Estimates, from a fitted model

Columns: ML-estimated elastic stiffness c_11 [GPa]; ML-estimated average atomic volume [Å³]; ML-estimated maximum zone-centre phonon frequency [wavenumbers]; ML-estimated heat of formation [eV per atom]
VAlCu2 170 13.08 315 -0.11
SrClF0.96Br0.04 92 20.0 315 -3.58
W0.9Cu0.1Si2 (P42/mnm, No. 136) 367 13.58 465 -0.25
Si0.94Pd0.06 158 17.92 472 -0.06
Al0.1In0.9As 85 27.3 321 -0.32
Sr2OsO4 246 13.83 703 -2.36
P0.1As0.9 113 22.2 369 0.00
YNi2IrC2 315 12.33 882 -0.35
Cs3Sc2I9 23.1 43.3 214 -1.62
Al4PbC4 273 12.89 876 -0.01
VNi2B2N 433 8.70 861 -0.55
Cu0.96In0.5Bi0.5Te2 61 29.5 173 -0.26
Zn0.3108Co0.4292Fe0.18Mg0.08Ga1.99O4 251 10.53 748 -2.09
zinc hydride 38.5 11.14 1785 0.04
Er2Au 105 24.8 145 -0.69
ZrCO3 248 11.94 1376 -2.60
LiBrO3 67 13.27 823 -0.74
K6Tl2S3I2Br18 21.3 33.5 325 -0.94